Ge/GaAs0.8125P0.1875 on In0.3125Ga0.6875As(110) / ML-HSE06 with spin–orbit coupling (remark: this method failed a lab check) / CBM of GaAs<sub>0.8125</sub>P<sub>0.1875</sub> relative to Ge 0.12 eV
As<sub>2</sub>S<sub>3</sub> (arsenic trisulfide) [P2<sub>1</sub>/c, #14], Sn substitutional on As (SnAs) / ML-r²SCAN+rVV10 with HSE06 band edges (remark: further charges may be stable) / E(−/0) - E<sub>VBM</sub> 1.03 eV
NbPS<sub>4</sub> [P-1, #2] / ML-r²SCAN+rVV10 / effective mass of electrons 1.62 m₀
Y5Ti2CoIr2Pb [C2/m] / ML-PBEsol / shear modulus G 34.5 GPa